According to ML-r²SCAN, the (100) surface plane of Er₂MgTi₄Co₆Ru₅ (P1) has a r²SCAN adsorption energy of NH₃ of -1.16 eV. According to ML-r²SCAN, Ca₃CoB₂C₁₇ (P6̄m2) has an enthalpy of formation of -0.12 eV per atom. According to ML-r2SCAN with HSE06 band edges, Al on Mg's site in Mg2C (Fm-3m) (in the growth that favours it most) (remark: further charges may be stable) has a formation energy with the Fermi level at midgap of -0.26 eV. According to ML-r2SCAN+rVV10, P63/mmc Co(10-10) on R-3m KHoS2(10-14), fit 2 (remark: this method failed a lab check) has an interface separation energy of 1.30 J/m^2. According to ML-r²SCAN, a dilute solid solution of strontium in metallic silver has an E_sol relative to the pure solute element of 0.23 eV. At the ML-r2SCAN+rVV10 level, Na₂HgGeSe₄ (I4̄2m) shows an incompressibility of 30.4 GPa. At the ML-r²SCAN level, AlSi₈As (R3m) shows an isotropic average of the lattice thermal conductivity tensor at 300 K without isotopic disorder (phonon Boltzmann equation, r2SCAN meta-GGA) of 63 W m-1 K-1. According to ML-r²SCAN, Be₂TiO₄ (P1̄) (temperature: 300) has an isotropic average of the lattice thermal conductivity tensor at 300 K without isotopic disorder (phonon Boltzmann equation, r2SCAN meta-GGA) of 20.8 W m-1 K-1. According to ML-HSE, the (10-11) surface of KGaO2 (R-3m) (from the bulk band edges) has a VBM depth below vacuum of 4.55 eV. At the ML-r²SCAN level, Ca4InCu4Sn7Os4 (P31m) shows a plasma frequency of 3.16 eV. At the ML-r²SCAN level, an IrO₂/Si(110) stack, with segregated Cl shows a specific interface energy γi of -5.66 J/m^2. At the ML-r2SCAN+D3 level, S0.49Ga0.3As0.21 glass (remark: a learned potential made the glass) shows a formation energy per atom of -0.47 eV per atom. According to ML-r2SCAN with hybrid band edges, the a-Nb₀.₈Hf₀.₂O₂.₄–1L WSe₂ interface (remark: a learned potential made the glass; this method failed a lab check) has a conduction band offset (Nb₀.₈Hf₀.₂O₂.₄ minus WSe₂) of -0.29 eV. At the ML-r2SCAN+rVV10 level, Se17F19ClN2O (P-1) shows a mh* of 8.0 m₀. According to ML-HSE, Ba₃BrClO₇ (Cmcm) has an estimated electronic band gap of 3.77 eV. According to ML-r²SCAN, a Co₂Si/Si(110) stack, with segregated Sb has a specific interface energy γi of 0.68 J/m^2. At the ML-r²SCAN level, La₄O₄(VO₄)F (Pmn2₁) shows an electron effective mass m* of 12.5 m₀. According to ML-r2SCAN+rVV10 with HSE06 band edges, a fluorine vacancy defect (Vac_F) in Cs₃OF (Pm3̄m) (remark: further charges may be stable) has a transition level ε(0/-) measured from the VBM of 2.20 eV. According to ML-r²SCAN, the (104) surface of Rh6BeAl5 (P4/mmm) has a WF of 4.87 eV. At the ML-r2SCAN with HSE06 band edges level, Tl on Zr's site in ZrO2 (P42/nmc) (in the growth that favours it most) (remark: further charges may be stable) shows a formation energy with the Fermi level at midgap of 0.92 eV. According to ML-r2SCAN+rVV10, a neutral silver vacancy defect (Vac_Ag) in Ag₂MgSiTe₄ (P2₁/c) (Ag-rich) has an E_f of 0.42 eV. At the ML-r2SCAN+rVV10 and PBEsol level, SrGdCuTe₃ (Pnma) shows a static dielectric constant ε0 of 16.5. According to ML-r²SCAN, the (001) surface plane of Hf₅Hg₃ (P4/mmm) has an E_ads(H) from r2SCAN of -0.82 eV. At the ML-r2SCAN with HSE06 band edges level, Al on Zn's site in BeZnGe2As4 (I-4) (remark: further charges may be stable) shows a transition level ε(+/0) measured from the VBM of 1.29 eV.